triclinic C14H30CdCl2O16 (space group No. 2) / ML-HSE06 hybrid DFT / predicted electronic band gap: 4.99 eV
amorphous Y43Sc28Ga20La9 oxide / ML-r2SCAN meta-GGA (remark: a learned potential made the glass) / static relative permittivity: 18.3
tetragonal Pd6SnTe (space group No. 123), (112) facet / ML-r2SCAN meta-GGA / vacuum work function: 4.72 eV
P63/mmc Re(0001) on Pmc21 InGaN2(010) [wurtzite (10-10)] / ML-r2SCAN+rVV10 with HSE06 band edges (remark: this method failed a lab check) / Φ_Bn: -0.12 eV
monoclinic ZnCd2Se3 (space group No. 9), cadmium vacancy (V_Cd), at the chemical potential limit most favorable to the defect / ML-r2SCAN+rVV10 with HSE06 band edges (remark: further charges may be stable) / energy of defect formation with the Fermi level at the gap centre: 1.62 eV
tetragonal In3Ge2F (space group No. 139) / ML-r2SCAN meta-GGA / ΔH_f: -0.47 eV/atom
Ga2O3(11−20) (corundum type)–Sn(100) interface / ML-r2SCAN+rVV10 with HSE06 band edges / Φ_Bn: 0.38 eV
HfPt3/SiGe(110) Schottky contact / ML-r2SCAN meta-GGA / areal energy density of the interface: 0.72 J m⁻²
Ni3Ge/SiGe(001) Schottky contact / ML-r2SCAN with HSE06 band edges (remark: this method failed a lab check) / Φ_Bn: 0.70 eV
Li2AgVS4 (space group Fddd), Ag and V on each other's sites, charge: 0 / ML-r2SCAN+rVV10 / swap energy ΔE_swap for two nearby atoms: 2.52 eV
monoclinic BaMg9Pt2 (space group No. 8) / ML-r2SCAN meta-GGA / ħω_p: 3.49 eV
cubic MgZr3 (space group No. 221), neutral zirconium vacancy (V_Zr), Zr-rich growth conditions / ML-r2SCAN meta-GGA / ΔE_f: 2.07 eV
B-type pentoxide-structured Nb2O5(111)–Au(001) interface / ML-r2SCAN+rVV10 with HSE06 band edges / Φ_Bn: 0.85 eV
a-Ga0.12Ge0.09Se0.79 / ML-HSE06 hybrid DFT (remark: a learned potential made the glass) / predicted band gap (tail states excluded): 2.03 eV
AlCa deposited on amorphous HfO2, with 7 interfacial O atoms per nm² / ML-r2SCAN meta-GGA (remark: a learned potential made the glass; this method failed a lab check) / WF_eff: 3.31 eV
monoclinic NaBiS2 (space group No. 15), sodium vacancy (V_Na) / ML-r2SCAN with HSE06 band edges (remark: further charges may be stable) / (0/−) CTL above the VBM: 0.00 eV